{"formula": "Ti(10-10) contact to 1L MoTe2", "xc": "ML-r2SCAN+rVV10 with HSE06 band edges", "remark": "this method failed a lab check", "electron Schottky barrier [eV]": 0.76}
{"formula": "glassy P82Te18 (at.%)", "xc": "ML-r2SCAN+rVV10", "remark": "a learned potential made the glass", "elastic modulus [GPa]": 28.2}
{"formula": "Al2Nb6O11(21-32)", "sg": "P-3m1", "xc": "ML-r²SCAN", "E_ad of Cl using r²SCAN [eV]": -2.49}
{"formula": "two-layer NaNbCl6", "xc": "ML-r2SCAN+rVV10", "remark": "this method failed a lab check", "work of separation [J/m2]": 0.219}
{"formula": "AgAl7", "sg": "Fmmm", "xc": "ML-r²SCAN", "bare plasma frequency ω_pl [eV]": 9.34}
{"formula": "orthorhombic KO(110)/tetragonal Ga2AsP(001) [zincblende (100)] interface", "xc": "ML-r2SCAN+rVV10", "remark": "this method failed a lab check", "work of separation [J/m2]": 0.81}
{"formula": "C15H12N4O4S", "sg": "P-1", "xc": "ML-r2SCAN+rVV10", "hole mass [mₑ]": 8.8}
{"formula": "P42/nmc ZrO2(100) on I-42m Cu2ZnGeS4(001)", "xc": "ML-r2SCAN+rVV10", "remark": "this method failed a lab check", "work of separation [J/m2]": 0.95}
{"formula": "amorphous Se80Al16Y4 oxynitride with 20% N", "xc": "ML-r²SCAN", "remark": "a learned potential made the glass", "ΔE_f [eV/atom]": -1.58}
{"formula": "SrAcGaSnO6", "sg": "P4_2/mmc", "xc": "ML-PBE0", "ΔH_f [eV/atom]": -2.53}
{"formula": "Ba2AgAl(103)", "sg": "P2_1/m", "xc": "ML-r²SCAN", "r2SCAN-calculated adsorption energy E_ads for H2O [eV]": -0.74}
{"formula": "amorphous Zr53Ti28Hf19 oxide", "xc": "ML-r²SCAN", "remark": "a learned potential made the glass", "ε_s": 24.1}
{"formula": "Cs6LaCeFe2Co2S12", "sg": "P-1", "xc": "ML-HSE06", "predicted electronic band gap [eV]": 1.72}
{"formula": "ZnRuBO4(100)", "sg": "Pnma", "xc": "ML-r²SCAN", "VBM depth below vacuum [eV]": 4.57}
{"formula": "orthorhombic NiGe(101)/cubic Cs2SnCl6(110) interface", "xc": "ML-r2SCAN+rVV10", "remark": "this method failed a lab check", "work of separation [J/m2]": 0.49}
{"formula": "Na4Zn2SnGeS8(110)", "sg": "I-42m", "xc": "ML-r2SCAN+rVV10", "VBM depth below vacuum [eV]": 4.54}